According to ML-HSE, an antimony vacancy defect in IrSbS (space group P2$_1$3, #198) (remark: further charges may be stable) has a donor level (+/0) above E$_v$ of 0.7 eV. According to ML-r²SCAN, the zirconium–strontium anti-site defect pair in Sr$_2$ZrO$_4$ (space group Cmce, #64) (charge: 0) has a swap energy ΔE$_{swap}$ for two nearby atoms of 3.2 eV. At the ML-r²SCAN level, Ca$_9$Si$_2$Pt$_9$Au (space group C2/m, #12) shows a shear modulus of 34 GPa. At the ML-r²SCAN level, Na$_7$Zr$_{24}$C$_{15}$O$_{14}$ (space group P$\bar{3}$m1, #164) shows a predicted electronic band gap of 0.0 eV. At the ML-r²SCAN level, amorphous W80Mg9La11 (remark: a learned potential made the glass; the modulus is about 15% above a fully relaxed glass's) shows a Young's modulus of elasticity of 121 GPa. At the ML-r²SCAN level, a neutral platinum vacancy defect in CaPtSn (space group Pnma, #62) (Pt-rich) shows an E$_{form}$ of 2.2 eV. According to ML-r²SCAN, La8AgIn2 (space group Immm) has a ΔH$_f$ of -0.3 eV per atom. According to ML-r²SCAN+rVV10, Pb$_7$LaBi$_6$Br$_2$ (space group R$\bar{3}$m, #166) has a shear modulus of 13 GPa. At the ML-r²SCAN+rVV10 level, amorphous As29Sn71 (remark: a learned potential made the glass) shows a formation energy per atom (E$_{form}$) of 0.1 eV per atom. According to an ML model of the study of adsorption in HSE06 (starting from r²SCAN's structures), Ca$_2$MnZrO$_6$(211) surface (space group Fm$\bar{3}$m, #225) has an E$_{ads}$ of OH (HSE06) of -0.1 eV. According to ML-r²SCAN with hybrid band edges, a film of amorphous Sm$_{0.9}$Ti$_{0.1}$O$_{1.55}$ on 4H-SiC (remark: a learned potential made the glass; this method failed a lab check; 4f levels left out) has a CBO (insulator minus the semiconductor) of -0.1 eV. At the ML-r²SCAN level, the (001) surface of Rb2Nb3F9 (space group C2/m) shows an E$_{surf}$ of 0.1 J/m2. According to ML-r²SCAN, the W$_3$N/amorphous HfSiO$_4$ interface, interfacial oxygen 4.5 nm⁻² (remark: a learned potential made the glass) has a work of separation W$_{sep}$ without relaxation of 1.9 J/m2. According to ML-r²SCAN, Li$_2$CdFe$_2$Ge$_3$O$_{11}$ (space group P$\bar{1}$, #2) has a m$_h$ of 8 m_0. At the ML-r²SCAN with HSE06's shift level, amorphous Bi53Sb9Se13Te25 (remark: a learned potential made the glass; this method failed a lab check) shows a predicted Tauc optical gap of 0.6 eV. According to ML-r²SCAN with hybrid band edges, a film of amorphous Ti$_{0.8}$Sr$_{0.2}$O$_{1.8}$ on MoS$_2$ monolayer (remark: a learned potential made the glass; this method failed a lab check) has a CBO (insulator minus the semiconductor) of 1.4 eV. At the ML-r²SCAN on a learned potential's paths level, bismuth vacancy migration in BiAlO$_3$ (space group R3c, #161) (ion charge: 2, path: the easiest) shows a migration energy of 3.2 eV. At the ML-r²SCAN+rVV10 level, Y$_4$AsNi$_2$S (space group P2/m, #10) shows a bulk modulus B of 83 GPa. At the ML-HSE06 with spin–orbit coupling level, the GaAs/Si$_{0.65625}$Ge$_{0.34375}$ interface, strained to Ge (110) (remark: this method failed a lab check) shows a conduction-band offset (second layer minus the first layer) of -0.2 eV. According to ML-r²SCAN+rVV10, non-crystalline aluminum magnesium indium silicon oxide (Mg/(Al+Mg+In+Si) = 0.29, In/(Al+Mg+In+Si) = 0.1, Si/(Al+Mg+In+Si) = 0.04) (remark: a learned potential made the glass) has a dens. of 3.5 g cm⁻³. At the ML-GGA-PBEsol level, Hf8Mn3V3N14 (space group Pm) shows a ΔH$_f$ of -1.4 eV per atom. At the ML-HSE level, a silicon vacancy defect in Ga$_2$SiSb$_3$ (space group C2/m, #12) (remark: further charges may be stable) shows an acceptor level (0/-) above E$_v$ of 0.4 eV. According to ML-r²SCAN+rVV10, NiCo$_2$MnNb$_2$O$_9$ (space group P$\bar{3}$, #147) has a m$_h$ of 13 m_0. According to ML-r²SCAN, Be$_4$ThN$_4$(312) surface (space group I422, #97) (from the bulk band edges) has an IP of 4.2 eV. According to ML-r²SCAN+rVV10, Sc$_{14}$Zn$_8$BiH$_2$S$_7$ (space group P3, #143) has a plasma frequency ω$_p$ of 2.2 eV. At the ML model of a learned potential level, amorphous La54As46 oxynitride with 39% N shows a dens. of 5.4 g cm⁻³. According to ML-r²SCAN+rVV10, non-crystalline AlMgON (35.4 at.% Al, 8.8 at.% Mg, 43.5 at.% O and 12.3 at.% N) (remark: a learned potential made the glass) has a dens. of 3.0 g cm⁻³. At the ML-r²SCAN level, GeTi$_2$O$_6$(023) surface (space group Pbcn, #60) (from the bulk band edges) shows an IP of 8.0 eV. According to ML-HSE06 on a learned potential's paths, calcium vacancy migration in CaV$_2$O$_6$ (space group C2/m, #12) (ion charge: 2, path: the easiest) has a migration energy of 1.1 eV. According to ML-r²SCAN+U+rVV10, with HSE06's ε∞, Y$_2$PuTaN$_3$O$_3$ (space group P$\bar{1}$, #2) has a total (electronic + ionic) dielectric constant of 30. According to ML-r²SCAN+rVV10, Cs2O2PdPt (space group No. 58) has a m$_h$ of 1.7 m_0. According to ML-r²SCAN+rVV10, non-crystalline zinc sodium oxide (Zn$_{0.79}$Na$_{0.21}$O$_{0.895}$) (remark: a learned potential made the glass) has a Young's modulus of elasticity of 72 GPa.